1. Cs2AuIn6 in I4/mmm: ML-DFT-r2SCAN (remark: probably metallic, and in good metals electrons carry most of the heat) minimum lattice thermal conductivity 0.278 W/(m K)
2. Al9Cu2Ni in P-1, triclinic: ML-DFT-r2SCAN interband ε2 (1.5 eV) 44.1
3. O6V2Zn in C2/m, monoclinic: ML-r2SCAN and HSE06 strongest infrared line 534 cm-1
4. CdRbSe3Y in Cmcm, orthorhombic: ML-DFT-HSE06 reflectance below the gap 0.146